A fitted model's guesses for possibly hypothetical materials (not simulated directly).

With an ML model of a learned potential, we obtain for a-Si-Sr-O-N (cation ratio Si:Sr = 66:34, N/(N+O) = 0.2) a mass per unit volume of 3.28 g/cm^3.
With an ML model of a learned potential, we obtain for amorphous As35Ga10Si11S24Se20 a mass per unit volume of 3.57 g/cm^3.
Calculations on a-Si-Sc-Ti-O-N (cation ratio Si:Sc:Ti = 54:42:4, N/(N+O) = 0.28) with an ML model of a learned potential yield a mass per unit volume of 3.13 g/cm^3.
Calculations on a-Ge–Te–S (19 at.% Ge, 60 at.% Te and 21 at.% S) with an ML model of a learned potential yield a mass per unit volume of 4.77 g/cm^3.
With an ML model of a learned potential, we obtain for a-Ta-Sc-O-N (cation ratio Ta:Sc = 84:16, N/(N+O) = 0.07) a mass per unit volume of 6.09 g/cm^3.
With an ML model of a learned potential, we obtain for amorphous Si61Sc39 oxynitride with 23% N a mass per unit volume of 2.99 g/cm^3.
With an ML model of a learned potential, we obtain for amorphous scandium yttrium oxide (Y/(Sc+Y) = 0.21) a mass per unit volume of 4.13 g/cm^3.
Calculations on a-Al-Si-O-N (cation ratio Al:Si = 51:49, N/(N+O) = 0.19) with an ML model of a learned potential yield a mass per unit volume of 2.70 g/cm^3.
With an ML model of a learned potential, we obtain for a-Sn–Si–Te (31 at.% Sn, 23 at.% Si and 46 at.% Te) a mass per unit volume of 5.12 g/cm^3.
With an ML model of a learned potential, we obtain for a-Si–Sb–Te–Se (9 at.% Si, 10 at.% Sb, 25 at.% Te and 56 at.% Se) a mass per unit volume of 4.61 g/cm^3.
With an ML model of a learned potential, we obtain for a-Al–As–Te (7 at.% Al, 61 at.% As and 32 at.% Te) a mass per unit volume of 4.99 g/cm^3.
Calculations on a-Sr-Sc-Si-Al-O-N (cation ratio Sr:Sc:Si:Al = 31:30:29:10, N/(N+O) = 0.16) with an ML model of a learned potential yield a mass per unit volume of 3.63 g/cm^3.
With an ML model of a learned potential, we obtain for amorphous As53Te40Se7 a mass per unit volume of 5.15 g/cm^3.
With an ML model of a learned potential, we obtain for a-Si-Ti-Y-O-N (cation ratio Si:Ti:Y = 61:33:6, N/(N+O) = 0.17) a mass per unit volume of 3.04 g/cm^3.
Calculations on amorphous Si44Sr37Sc14Ti5 oxide with an ML model of a learned potential yield a mass per unit volume of 3.46 g/cm^3.
Calculations on amorphous Si60Al40 oxynitride with 5% N with an ML model of a learned potential yield a mass per unit volume of 2.46 g/cm^3.
Calculations on a-As–Se–S (18 at.% As, 60 at.% Se and 22 at.% S) with an ML model of a learned potential yield a mass per unit volume of 3.70 g/cm^3.
With an ML model of a learned potential, we obtain for a-Si₀.₄₁Y₀.₃₈Al₀.₂₁Ox a mass per unit volume of 3.60 g/cm^3.
Calculations on a-SiYOx (Si:Y = 93:7) with an ML model of a learned potential yield a mass per unit volume of 2.35 g/cm^3.
Calculations on a-Bi–As–Se–S (18 at.% Bi, 12 at.% As, 22 at.% Se and 48 at.% S) with an ML model of a learned potential yield a mass per unit volume of 3.92 g/cm^3.
Calculations on amorphous Al83Mg13Si4 oxide with an ML model of a learned potential yield a mass per unit volume of 2.88 g/cm^3.
Calculations on amorphous Si77Mg16Al7 oxide with an ML model of a learned potential yield a mass per unit volume of 2.31 g/cm^3.
With an ML model of a learned potential, we obtain for a-Si-Sc-Sr-O-N (cation ratio Si:Sc:Sr = 69:17:14, N/(N+O) = 0.34) a mass per unit volume of 3.11 g/cm^3.
With an ML model of a learned potential, we obtain for amorphous Ge16Ga20Sb7S57 a mass per unit volume of 3.51 g/cm^3.
Calculations on amorphous Ir56Y44 oxide with an ML model of a learned potential yield a mass per unit volume of 5.50 g/cm^3.
Calculations on amorphous Mg68As25Y7 oxide with an ML model of a learned potential yield a mass per unit volume of 3.57 g/cm^3.
Calculations on a-Si–As–Se (13 at.% Si, 18 at.% As and 69 at.% Se) with an ML model of a learned potential yield a mass per unit volume of 3.73 g/cm^3.
Calculations on a-Si₀.₅Sr₀.₃₇Y₀.₁₃Ox with an ML model of a learned potential yield a mass per unit volume of 3.61 g/cm^3.
Calculations on amorphous Si65Ta19Ti16 oxynitride with 14% N with an ML model of a learned potential yield a mass per unit volume of 3.49 g/cm^3.
With an ML model of a learned potential, we obtain for a-SiAlOx (Si:Al = 81:19) a mass per unit volume of 2.25 g/cm^3.
Calculations on a-Mg₀.₅₂Si₀.₄₃Ti₀.₀₃Ta₀.₀₂Ox with an ML model of a learned potential yield a mass per unit volume of 2.84 g/cm^3.
Calculations on a-Al-Si-O-N (cation ratio Al:Si = 58:42, N/(N+O) = 0.15) with an ML model of a learned potential yield a mass per unit volume of 2.72 g/cm^3.